Note: every value here is a machine-learned estimate of the named method's result; none was calculated or measured. Some random noise has been added.

What does ML-predicted HSE06 give for the pair binding energy of an interstitial Cr atom as a nearest neighbour of Mg on the Si sublattice in SiC (P63mc) (remark: all defects neutral)? about 3.7 eV.
The entry for CuAu(101) on B-ended aluminium diboride-type NbB2(0001) with 10.0 atoms of Zr per square nanometre where the two meet (remark: not checked against measurements) records the ML-predicted r2SCAN relaxed separation energy per unit area as 3.2 J/m2.
Here the neutral-pair binding energy for a pair of adjacent defects in SiGe, ordered as zinc blende (the real alloy is random) comprising F on the Si sublattice and Y substituting for Ge is given by ML-predicted HSE06 as 3.7 eV.
If ML-predicted r2SCAN+rVV10 is used for an interface holding an amount of Mn equivalent to 0.75 ML between Sn(100) and MoO2(010) (tugarinovite structure) (remark: this method has passed no lab check, and failed one on pairs that react), the resulting interfacial work of separation is about 1.46 J/m².
For the relaxed adhesion energy (work per area to split the interface, minimized over which surface keeps the impurity) of Ga(010) bonded to TiO2(110) (rutile structure) with Al at a coverage of 1.33 ML in between (remark: not checked against measurements), ML-predicted r2SCAN yields 1.4 J/m².
The short answer is that the ML-predicted r2SCAN bulk-to-interface transfer energy (dopant energy at the best interface site minus that in the semiconductor) for substitutional Ga on the Si site at the junction of Ir and SiGe(110) (remark: an idealized interface) is about -0.9 eV.
As for the Cr(110)/α-MoB-type WB(112) interface with 13.0 atoms of Cl per square nanometre (remark: not checked against measurements), the work of separation (relaxed, with the impurity staying on whichever surface gives the lower energy) with ML-predicted r2SCAN comes out at about 0.54 J/m².
For the Sb(0001)-on-Re-ended rhenium diboride-type ReB2(0001) interface carrying Ti at 12.9 atoms per nm² (remark: not checked against measurements), the relaxed separation energy per unit area expected from ML-predicted r2SCAN is 2.5 J/m².
Question: For a single Te atom replacing P directly beside substitutional Ba on the In site in zinc-blende InP (remark: all defects neutral), what is the defect-defect binding energy in ML-predicted HSE06? Answer: about 1.8 eV.
The complex binding energy (sum of the two neutral formation energies minus that of the neutral pair) obtained with ML-predicted HSE06 for Si with S at an interstitial site sitting right next to the Cu_i defect is 0.9 eV.
Next is TiAl(101) deposited over Ti at a dose of 6.9e14 cm^-2 on rhombohedral trifluoride-type AlF3(01-12) (remark: this method failed a lab check: a work of adhesion's change between two substrates), where ML-predicted r2SCAN+rVV10 puts the interfacial work of separation (both surfaces relaxed, impurity retained by the one that binds it more strongly) at about 1.1 J/m2.
Modelling monolayer WS2 containing a single Nb adatom and P on the S sublattice as nearest neighbours (remark: all defects neutral) with ML-predicted HSE06, one finds that the binding energy is about 1.9 eV.
The ML-predicted r2SCAN data give the energy of segregation (dopant at the optimal interface site minus dopant in the semiconductor) for interstitial Ni at the interface of VGe2 (CrSi2 type) on Si(111) (remark: an idealized interface) as about -1.5 eV.
The value we adopt for the ML-predicted HSE06 pair binding energy of an extra Al atom between lattice sites adjacent to a single Ag interstitial in rutile GeO2 (remark: all defects neutral) is 0.1 eV.
In this work, the neutral binding energy (referenced to the two isolated neutral defects, positive if pairing is favoured) for a defect pair in C with one C atom in an interstitial position next to one Pt atom in an interstitial position at the ML-predicted HSE06 level is 6.00 eV.
Estimated neutral-pair binding energy (positive when the pair is more stable than its separate neutral parts) for the nearest-neighbour configuration of an interstitial F atom and interstitial F in GaSb (ML-predicted HSE06): 0.6 eV.
